Q: What does ML-HSE06+SOC give for Zn<sub>x</sub>Cd<sub>1−x</sub>Se (x = 0.1875)/In<sub>0.1875</sub>Al<sub>0.8125</sub>As<sub>0.5625</sub>Sb<sub>0.4375</sub>, pseudomorphic on GaSb(110) (remark: this method failed a lab check)?
A: The ΔE<sub>v</sub> (first layer relative to the second layer) is -1.00 eV.

Task: estimate the ML-r2SCAN result for a (0001) slab of hexagonal Ga<sub>3</sub>Fe<sub>9</sub>Cu<sub>6</sub>Au<sub>2</sub> (space group P-6m2, No. 187).
Answer: specific surface energy 1.28 J m⁻²

Q: What does ML-r2SCAN give for CoZr on an amorphous hafnium oxide substrate, with 7 interfacial O atoms per nm² (remark: a learned potential made the glass)?
A: The unrelaxed work of separation is 3.32 J m⁻².

Q: What does ML-r2SCAN+rVV10 give for platinum(111) on a titanium carbide (001) substrate (remark: this method failed a lab check)?
A: The interfacial work of separation is 3.34 J m⁻².

Task: estimate the ML-r2SCAN+rVV10 result for amorphous 70.9Sc<sub>2</sub>O<sub>3</sub>–13.6In<sub>2</sub>O<sub>3</sub>–9.7Ga<sub>2</sub>O<sub>3</sub>–5.8MgO (mol%) (remark: a learned potential made the glass).
Answer: formation energy E<sub>f</sub> -3.29 eV per atom

Task: estimate the ML-r2SCAN+rVV10 with HSE06 band edges result for the titanium disilicide (010) [Fddd]/tetragonal Sr<sub>4</sub>As<sub>2</sub>O(001) contact (remark: this method failed a lab check).
Answer: n-type Schottky barrier height 0.44 eV

Q: What does an ML model of a dielectric-dependent hybrid+SOC give for LaScO3/Ba0.5Sr0.5TiO3 on BaSn0.5Ge0.5O3(001) (remark: this method failed a lab check)?
A: The ΔE<sub>c</sub> (second layer relative to the first layer) is -2.62 eV.

Q: What does ML-HSE06 give for Sb on S's site in Sb2OS2 (space group P4/nmm) (remark: further charges may be stable)?
A: The charge-state transition level (0/-) referenced to the VBM is 0.16 eV.

Q: What does ML-r2SCAN give for amorphous Ge45Si7Se48 (remark: a learned potential made the glass)?
A: The low-frequency dielectric constant is 18.2.

Task: estimate the ML-r2SCAN+D3 result for a-Ge<sub>18</sub>Te<sub>12</sub>Sb<sub>70</sub> (remark: a learned potential made the glass).
Answer: energy of formation 0.04 eV per atom

Task: estimate the ML-DD-RSH-CAM result for a nitrogen-on-oxygen substitution (NO) in tetragonal BaMoO<sub>4</sub> (barium molybdate(VI)) (space group I4<sub>1</sub>/a, No. 88) (remark: further charges may be stable).
Answer: charge-state transition level (0/-) referenced to the VBM 3.88 eV

Q: What does ML-r2SCAN give for V2H on AlN(10-10)?
A: The specific interfacial energy is 2.27 J m⁻².